a-Te61Se21Si14Ge4 by ML-r2SCAN+rVV10 (remark: a learned potential made the glass) => density 4.82 g/cm³
YBiV2O8 [I-4m2] by ML-r2SCAN+U => estimated band gap 3.09 eV